Learned estimates of DFT results for possibly hypothetical materials.

According to ML-DFT (r2SCAN), amorphous Hf66Mo24Si10 oxide (remark: a learned potential made the glass) has an ε(0) of 15.5. At the ML-DFT (r2SCAN) level, trigonal Y$_{3}$In$_{50}$Zr [P3m1] shows a compression modulus of 45.9 GPa.